# Machine-learning estimates for known or invented materials (not calculations)

Crystal, Symmetry, Method, Result
Pb(OH)Br, C2/m, ML-r2SCAN+rVV10, E_CB2 − E_CB1 0.57 eV
hexagonal W2V3P, P6_3/mmc, ML-r²SCAN, mean atomic volume 13.6 Å^3/atom